Estimates for ideal, clean interfaces

| formula | theory | remark | work of separation [J/m²] |
|---|---|---|---|
| P-6m2 ZrTe(10-11) on I4/mmm VNi3(001) | ML-r2SCAN+rVV10 | - | 3.32 |
| Fm-3m HoS (100)/Pnma NdScO3 (100) interface | ML-r2SCAN+rVV10 | this method failed a lab check: work of separation | 1.31 |
| Fm-3m PtSn2 (111)/Fm-3m Co2FeAl (110) interface | ML-r2SCAN+rVV10 | - | 2.19 |
| P63/mmc Be (10-10)/P4/nmm InBi (102) interface | ML-r2SCAN+rVV10 | - | 1.25 |
| Pnma TiSi (110)/I4/mmm Dy2O2Te (102) interface | ML-r2SCAN+rVV10 | this method failed a lab check: work of separation | 1.31 |
| Pmn21 WTe2 (001)/I41/amd TbAsO4 (100) interface | ML-r2SCAN+rVV10 | this method failed a lab check: work of separation | 0.31 |
| Im-3m Li (100)/P21/c LaVO4 (001) interface | ML-r2SCAN+rVV10 | this method failed a lab check: work of separation | 1.44 |
| Im-3m Li(100) on I4/m Nb4N5(001) | ML-r2SCAN+rVV10 | - | 2.03 |
| P63/mmc Tc(10-11) on Cmcm Ta3N5(001) | ML-r2SCAN+rVV10 | this method failed a lab check: work of separation | 3.57 |
| Fm-3m Rh(111) on P63/mmc Nb2AlC(0001) | ML-r2SCAN+rVV10 | - | 6.1 |
| Cmcm Nb2B3(010) on Fm-3m HfC(100) | ML-r2SCAN+rVV10 | - | 5.26 |
| R-3m TlBiS2(10-14) on Fm-3m K2S(110) | ML-r2SCAN+rVV10 | - | 0.67 |
| Fm-3m HfC (100)/P63/mmc NiSb (10-11) interface | ML-r2SCAN+rVV10 | - | 2.22 |
| C2/c ZrMo2O8 (20-1)/P21/m PbTi3O7 (001) interface | ML-r2SCAN+rVV10 | - | 1.33 |
| CoAl(110) on B-ended TiB2(0001) (aluminium diboride structure) | ML-r2SCAN+rVV10 | this method has passed no lab check, and failed one on pairs that react | 4.61 |
| R-3c RhF3 (01-12)/Fddd RuAl2 (001) interface | ML-r2SCAN+rVV10 | - | 2.03 |